Calculated results with some random noise added

## zinc monoxide, chlorine–copper complex (ClO–CuZn)
approximate HSE06 hybrid DFT results
pair binding energy (positive = bound) for Cl_{O}⁺¹ + Cu_{Zn}⁰ → (Cl_{O}-Cu_{Zn})⁺¹: 0.37 eV

## ferroelectric orthorhombic hafnium(IV) oxide, zirconium–hydrogen complex (Zr_{Hf}–Hᵢ)
approximate HSE06 hybrid DFT results
pair binding energy (positive = bound) for neutral defects: 0.08 eV

## α-aluminum(III) oxide (R3̄c), magnesium–hydrogen complex (Mg_{Al}–Hᵢ)
approximate HSE06 hybrid DFT results
pair binding energy (positive = bound) for p-type limit, E_F = E_v: 0.71 eV

## monoclinic ZrO2 (P21/c), Ga on Zr's site next to Nb on Zr's site
approximate HSE06 hybrid DFT results
pair binding energy (positive = bound) for Ga_{Zr}⁻¹ + Nb_{Zr}⁰ → (Ga_{Zr}-Nb_{Zr})⁻¹: 0.43 eV

## hafnium(IV) silicate (I4₁/amd), lanthanum–vacancy complex (LaHf–VO)
approximate HSE06 hybrid DFT results
pair binding energy (positive = bound) for neutral defects: 3.33 eV

## aluminium nitride, carbon–hydrogen complex (C_{N}–Hᵢ)
approximate HSE06 hybrid DFT results
pair binding energy (positive = bound) for C_{N}⁰ + Hᵢ⁺¹ → (C_{N}-Hᵢ)⁺¹: 1.04 eV

## diamond cubic Si (Fd-3m), Pt on Si's site next to Sn on Si's site
approximate HSE06 hybrid DFT results
pair binding energy (positive = bound) for Pt_{Si}⁻¹ + Sn_{Si}⁰ → (Pt_{Si}-Sn_{Si})⁻¹: -0.35 eV

## anatase titanium(IV) oxide, magnesium–yttrium complex (MgTi–YTi)
approximate HSE06 hybrid DFT results
remark: the host may rearrange around Mg_Ti–Y_Ti(0)
pair binding energy (positive = bound) for Mg_{Ti}⁰ + Y_{Ti}⁰ → (Mg_{Ti}-Y_{Ti})⁰: 1.28 eV

## cubic diamond (carbon), tin–vacancy complex (SnC–VC)
approximate HSE06 hybrid DFT results
pair binding energy (positive = bound) for neutral defects: 10.26 eV

## disilicon dinitride oxide (Cmc2₁), boron–boron complex (BSi–BSi)
approximate HSE06 hybrid DFT results
remark: the host may rearrange around B_Si–B_Si(0)
pair binding energy (positive = bound) for B_{Si}⁰ + B_{Si}⁰ → (B_{Si}-B_{Si})⁰: 1.1 eV

## alpha-quartz SiO2 (P3221), Al on Si's site next to As on Si's site
approximate HSE06 hybrid DFT results
pair binding energy (positive = bound) for neutral defects: 3.92 eV

## zinc-blende GaAs (F-43m), O on As's site next to a vacancy of As
approximate HSE06 hybrid DFT results
remark: the host may rearrange around O_As–v_As(0); O_As–v_As can rearrange into a lower defect; v_As can rearrange into a lower defect
pair binding energy (positive = bound) for neutral defects: 1.88 eV

## α-quartz germanium(IV) oxide (P3₁21), fluorine–fluorine complex (FO–FO)
approximate HSE06 hybrid DFT results
pair binding energy (positive = bound) for E_F = E_v + E_g/2: -0.52 eV

## β-trisilicon tetranitride (P6₃/m), hafnium–hafnium complex (HfSi–HfSi)
approximate HSE06 hybrid DFT results
remark: some electrons of Hf_Si–Hf_Si(-3) may be the host's own; some electrons of Hf_Si(-2) may be the host's own
pair binding energy (positive = bound) for Hf_{Si}⁻² + Hf_{Si}⁻¹ → (Hf_{Si}-Hf_{Si})⁻³: -0.2 eV

## ordered Hf₀.₅Zr₀.₅O₂ (Pc), carbon–yttrium complex (CO–YHf), ordered arrangement of the alloy atoms
approximate HSE06 hybrid DFT results
pair binding energy (positive = bound) for C_{O}⁰ + Y_{Hf}⁻¹ → (C_{O}-Y_{Hf})⁻¹: 0.03 eV

## magnesium monoxide, boron–hydrogen complex (B_{Mg}–Hᵢ)
approximate HSE06 hybrid DFT results
pair binding energy (positive = bound) for p-type limit, E_F = E_v: 1.12 eV

## hexagonal boron nitride, aluminum–vacancy complex (AlB–VN)
approximate HSE06 hybrid DFT results
pair binding energy (positive = bound) for Al_{B}⁰ + V_{N}⁰ → (Al_{B}-V_{N})⁰: 2.66 eV

## tetragonal SrTiO3 (I4/mcm), Mg on Ti's site next to Na on Sr's site
approximate HSE06 hybrid DFT results
remark: sensitive to the host's soft mode; the perfect host can distort, which the reference lacks; the host may rearrange around Mg_Ti–Na_Sr(0); the host may rearrange around Mg_Ti(0)
pair binding energy (positive = bound) for neutral defects: 0.51 eV

## cubic boron monoarsenide (F4̄3m), carbon–silicon complex (CAs–SiB)
approximate HSE06 hybrid DFT results
pair binding energy (positive = bound) for p-type limit, E_F = E_v: 1.48 eV

## 2H-tungsten(IV) selenide, oxygen–vacancy complex (OSe–VW)
approximate HSE06 hybrid DFT results
pair binding energy (positive = bound) for neutral defects: 0.65 eV